Surrogate-model predictions

## monoclinic HfO2 (space group P21/c), Ba substituting for Hf next to the As_O substitutional defect
surrogate HSE06 results
defect-pair binding energy for As_O(+1) + Ba_Hf(-2) → As_O–Ba_Hf(-1): 1.67 eV

## rhombohedral perovskite LaAlO3, Zn replacing a La atom paired with the Al vacancy
ML-predicted HSE06 results
binding energy (positive if they attract) (Fermi level at the conduction band's bottom): -0.58 eV

## 4H-SiC, Ag on C's site next to Be on Si's site
ML-HSE06 results
stabilization energy of the pair in Ag_C(+2) + Be_Si(0) → Ag_C–Be_Si(+2): 3.39 eV

## InGaZnO4 (space group P2/m), nearest-neighbor pair of La replacing a Zn atom and a Hf atom occupying an In site, an ordered alloy
ML-estimated HSE06 results
binding energy (positive if they attract) (between neutral defects): -0.08 eV

## θ-Al2O3, Mg_Al-Cl_i pair
estimated HSE06 results
association energy for Mg_Al(0) + Cl_i(+1) → Mg_Al–Cl_i(+1): 1.26 eV

## monoclinic Ga2O3, first-neighbour pair formed by the Cu_Ga substitutional defect and interstitial H
ML-estimated HSE06 results
binding energy of the -1 complex: 1.46 eV

## silicon, nearest-neighbour configuration of the Si interstitial and a single C interstitial
surrogate HSE06 results
binding energy, neutral complex from neutral partners: 3.27 eV

## wurtzite GaN (space group P63mc), nearest-neighbour pair of Ba substituting for Ga and a vacant Ga site
ML-HSE06 results
reaction energy gain for Ba_Ga(0) + v_Ga(+1) → Ba_Ga–v_Ga(+1): 3.01 eV

## 2H-WS2 (space group P63/mmc), nearest-neighbor pair of Ta on the W site and an I_S substitution
ML-predicted HSE06 results
binding energy associated with I_S(+1) + Ta_W(-1) → I_S–Ta_W(0): 0.6 eV

## CaF2 (space group Fm-3m), Ga_Ca substitution next to a strontium atom occupying a calcium site
surrogate HSE06 results
charge-neutral pair binding energy: 0.16 eV

## zinc-blende GaAs, vacancy of Ga next to interstitial Mn
surrogate HSE06 results
fixed-charge binding energy for v_Ga(-1) + Mn_i(+2) → v_Ga–Mn_i(+1): 1.97 eV

## zinc-blende SiGe (space group F-43m), complex of B replacing a Si atom and Be on the Si site, an ordered alloy
ML-estimated HSE06 results
binding energy (positive if they attract) (between neutral defects): -0.69 eV

## cuprite Cu2O, Al on the Cu site paired with Br replacing an O atom
estimated HSE06 results
neutral binding energy: 1.07 eV

## molybdenite (MoS2) (space group P63/mmc), Cl on S's site next to interstitial Cl
ML-estimated HSE06 results
binding energy of the neutral pair: 0.82 eV

## wurtzite ZnO, cobalt interstitial beside aluminum replacing a zinc atom
ML-predicted HSE06 results
Fermi-level-dependent binding energy at mid-gap: -0.7 eV

## hafnon (HfSiO4), Al_Hf-P_Hf pair
ML-predicted HSE06 results
binding energy (attraction positive) for Al_Hf(+1) + P_Hf(+1) → Al_Hf–P_Hf(+2): 0.21 eV

## CuAu-type InGaAs2, one Sc atom in place of a host In atom paired with a single Nb atom replacing In at nearest-neighbour distance, an ordered alloy
surrogate HSE06 results
reaction energy gain for Nb_In(0) + Sc_In(0) → Nb_In–Sc_In(0): 0.04 eV

## diamond-cubic Ge (space group Fd-3m), C on Ge's site next to interstitial Cl
surrogate HSE06 results
fixed-charge binding energy (q = +1): 0.5 eV

## cubic BAs, Ge occupying one B site as a nearest neighbour of Hf at a site normally held by B
ML-estimated HSE06 results
binding energy (positive if they attract) (Fermi level at the conduction band's bottom): -0.31 eV

## rutile GeO2, nearest-neighbour pair of interstitial Cl and one Ta atom in place of a host Ge atom
estimated HSE06 results
pair binding energy for a Fermi level at mid-gap: -0.05 eV

## monoclinic ZrO2, complex of Ti at a site normally held by Zr and Sn substituting for Zr at nearest-neighbour separation
ML-HSE06 results
binding energy at E_F = the host's own trapped hole's level: -0.03 eV

## zinc-blende AlAs (space group F-43m), complex of a single Mo atom replacing Al and the I-on-As substitution at nearest-neighbour separation
ML-estimated HSE06 results
energy gain upon I_As(+2) + Mo_Al(+1) → I_As–Mo_Al(+3): -0.4 eV

## ZnTe (space group F-43m), Hf on the Zn site next to Na replacing a Zn atom
ML-estimated HSE06 results
Fermi-level-dependent binding energy at the valence band's top: 0.65 eV

## HfZrO4 (space group Pc), Ag on the Zr site paired with W substituting for Hf, an ordered alloy
surrogate HSE06 results
binding energy for all-neutral constituents: 5.11 eV

## cubic CdTe, first-neighbour pair formed by one Sc atom in place of a host Cd atom and I occupying one Te site
estimated HSE06 results
charge-neutral pair binding energy: -0.07 eV

## h-BN (space group P63/mmc), Ta on B's site next to interstitial Cr
ML-estimated HSE06 results
defect-pair binding energy for Ta_B(0) + Cr_i(+1) → Ta_B–Cr_i(+1): 1.61 eV

## β-Si3N4, Se on N's site next to Ti on Si's site
surrogate HSE06 results
binding energy with pair and constituents neutral: 2.46 eV

## zinc-blende ZnSe, indium on the zinc site next to molybdenum substituting for zinc
ML-estimated HSE06 results
binding energy (positive if they attract) (In_Zn(+1) + Mo_Zn(+2) → In_Zn–Mo_Zn(+3)): -0.6 eV

## diamond, complex of chlorine substituting for carbon and substitutional nitrogen on the carbon sublattice
ML-estimated HSE06 results
binding energy of the pair in charge state -2: 3.57 eV

## zinc-blende GaP (space group F-43m), yttrium substituting for gallium next to substitutional yttrium on the gallium sublattice
estimated HSE06 results
neutral binding energy: -0.11 eV

## alpha-quartz SiO2 (space group P3221), first-neighbour pair formed by one N atom in an interstitial position and the B-on-Si substitution
estimated HSE06 results
complex binding energy for total charge 0: 2.75 eV

## rock-salt MgO, substitutional Sn on the Mg site paired with Sn on the Mg sublattice at nearest-neighbour distance
ML-predicted HSE06 results
pair binding energy at total charge +2: 0.32 eV